Rough figures, taken from calculations and perturbed at random

compound & space group & case & functional & remark & result \\
\hline
MoS2 & P63/mmc & Hf migration by the interstitial mechanism, bulk 2H, charge 0 & approximate r2SCAN & In r2SCAN a form with the displaced host atom further from the guest, or the host further rearranged, lies up to 0.3 eV below the lowest compact form; If the spin changes on the way, to 2 unpaired electrons, the barrier in r2SCAN could be as low as 1.14 eV & Em in the (0 0 1) plane 1.18 eV \\
diamond-cubic C & Fd-3m, #227 & migration of the Sn_{C}–V_{C} pair, 2- charge state & approximate HSE06 & r2SCAN's barrier changed by -0.90 eV from the smaller supercell to the larger, so it may not be converged in the cell's size & migration barrier for 3D percolation 9.98 eV \\
rutile TiO2 & P42/mnm, #136 & diffusion of interstitial fluorine, 1+ charge state & approximate r2SCAN & At the highest saddle the closed shell isn't the lowest electronic state & migration barrier height along [1 -1 0] 2.48 eV \\
Si & - & migration of the Se_{Si}–V_{Si} pair, neutral charge state, unpaired electrons: 2 & approximate r2SCAN & If the spin changes on the way, to 0 unpaired electrons, the barrier in r2SCAN could be as low as 2.00 eV; If the spin changes on the way, to 0 unpaired electrons, the barrier in HSE06 could be as low as 2.01 eV & migration barrier for 3D percolation 1.9 eV \\
ZnS & F-43m & N migration by the vacancy mechanism, zinc-blende, on S's site, paired with a vacancy of S, charge -1 & approximate r2SCAN & The lowest form's or the saddle's largest moves, in the smaller cell and then in HSE06, add up to over 0.8 Å, so HSE06's value is less sure & migration barrier for 3D percolation 3.07 eV \\
Ge & - & diffusion of interstitial vanadium, 2+ charge state, unpaired electrons: 3 & approximate HSE06 & - & migration barrier for 3D percolation 1.19 eV \\
SnO & P4/nmm & Al migration by the interstitial mechanism, tetragonal, charge +3 & approximate r2SCAN & The lowest form's or the saddle's largest moves, in the smaller cell and then in HSE06, add up to over 0.8 Å, so HSE06's value is less sure & Em in the (0 0 1) plane 1.99 eV \\
WC-type TaN & P-6m2, #187 & migration of the Ag_{Ta}–V_{Ta} pair & approximate r2SCAN & - & Em in the (0 0 1) plane 3.08 eV \\
CdTe & F-43m & N migration by the interstitial mechanism, zinc-blende, charge +1, unpaired electrons: 2 & approximate r2SCAN & - & migration barrier for 3D percolation 0.98 eV \\
BeO & P63mc & Ni migration by the interstitial mechanism, wurtzite, charge 0 & approximate r2SCAN & - & Em in the (0 0 1) plane 0.18 eV \\
bixbyite Y2O3 & Ia-3, #206 & diffusion of interstitial boron, 3+ charge state & approximate r2SCAN & - & migration barrier for 3D percolation 1.75 eV \\
Al2O3 & C2/m & Ge migration by the interstitial mechanism, θ-phase, charge +4 & approximate HSE06 & In r2SCAN a form with the displaced host atom further from the guest, or the host further rearranged, lies up to 0.2 eV below the lowest compact form & migration barrier height along [0 1 0] 1.31 eV \\